Cs2HgSnS4 in C2/c was studied in ML-r²SCAN+rVV10, where its heat of formation equals -0.92 eV/atom.

Tb2Ni2Cd in P4/nbm, No. 125 was studied in ML-r2SCAN (remark: 4f levels left out), where its predicted bandgap equals 0.00 eV.

Pd3B(110) on top of Ho2O3(100) was studied in ML-r²SCAN+rVV10 with HSE06 band edges (remark: this method failed a lab check; 4f levels left out), where its Schottky barrier to the conduction band equals 2.54 eV.

Within ML-r2SCAN, the (Ni_Ca + Ca_Ni) defect complex in CaNi5 in P6/mmm, No. 191 (charge: 0) is found to have a site-exchange energy for two neighboring atoms of 3.19 eV.

a Sr6I2O11(1-21) slab in P1, No. 1 was studied in ML-r2SCAN, where its γ_surf equals 0.68 J/m^2.

glassy titanium hafnium yttrium silicon oxide (Ti0.38Hf0.3Y0.24Si0.08O1.88) was studied in ML-r²SCAN with HSE06's shift (remark: a learned potential made the glass; this method failed a lab check), where its predicted E_Tauc equals 4.38 eV.

Within an ML model of a learned potential, glassy Ge-doped SiO2 (14 cation % Ge) is found to have a density of 2.32 g cm⁻³.

Y7Sb7As4S26 in Pnma, No. 62 was studied in ML-r²SCAN+rVV10, where its predicted bandgap equals 1.30 eV.

Within ML-HSE06+D3, Ba3LaCuAs4 in Pc, No. 7 is found to have a heat of formation of -1.20 eV/atom.

Within ML-r2SCAN, an YAg2Zn9(10-14) slab in R-3m, No. 166 is found to have an electron work function of 4.10 eV.

Within ML-r2SCAN, Sc9Hf4Al7C16 in R3m is found to have a modulus of rigidity of 130 GPa.

Within ML-r2SCAN, YGeTaO6 in P312, No. 149 is found to have an αV/3 at 300 K of 5.0 ×10⁻⁶ K⁻¹.

Within ML-r²SCAN+rVV10, CaHfTe3 in Pnma, No. 62 is found to have a mh of 0.40 mₑ.

The (100) surface of Ca2AlAg in Pmm2 was studied in ML-r²SCAN+rVV10, where its γ_surf equals 0.76 J/m^2.

Cu2MgSiSe3S in P-1, No. 2 was studied in ML-r2SCAN, where its electron band mass equals 0.216 mₑ.

Within ML-r2SCAN, amorphous Sr47Sb31Ta22 oxynitride with 18% N (remark: a learned potential made the glass) is found to have a formation energy per atom (ΔEf) of -2.41 eV/atom.